Every entry in this file is a machine-learned estimate of what the listed functional would return, not a calculated or measured result. Some random noise has been added.

The short answer is that the ML-r2SCAN+rVV10 relaxed separation work (lower of the values for leaving the impurity on the film or on the substrate) for the Ru (0001)/MoO2 (010) (tugarinovite structure) stack with 7.4e14 chlorine atoms per square centimetre between the layers (remark: this method has passed no lab check, and failed one on pairs that react) is 0.4 J m⁻².
We consider Rh (001) on ZrSiO4 (101) (zircon structure) with fluorine at 9.3 atoms per nm² where the two meet (remark: not checked against measurements), for which the ML-r2SCAN work of separation (relaxed, with the impurity staying on whichever surface gives the lower energy) is 0.38 J m⁻².
Q: What is the ML-r2SCAN relaxed work of separation (impurity left on the energetically preferred surface) for Ag (111)/MoB (112) (α-MoB structure) with chlorine at an areal density of 7.8 nm^-2 between film and substrate (remark: not checked against measurements)? A: about 0.2 J m⁻².
This section concerns Ni (001)/TiN (001) (rock salt structure) with 5.0 atoms of chromium per square nanometre between film and substrate (remark: this method has passed no lab check, and failed one on pairs that react), whose relaxed work of separation (cost per unit area of detaching the film, with the impurity on the more favourable face) in ML-r2SCAN+rVV10 is about 4.0 J m⁻².
Note on TiN (001) bonded to CoSi (001) (FeSi structure) with oxygen at a coverage of 0.17 ML in between (remark: this method has passed no lab check, and failed one on pairs that react): work of separation with ML-r2SCAN+rVV10 is about 1.9 J m⁻².
The ML-r2SCAN+rVV10 prediction for the relaxed work of separation (cost per unit area of detaching the film, with the impurity on the more favourable face) of Hf-terminated SrHfO3 (101) (orthorhombic perovskite structure) coated with Au (001), with fluorine at 3.0 atoms per nm² at the boundary (remark: this method failed a lab check: a work of adhesion's change between two substrates) is about 1.2 J m⁻².
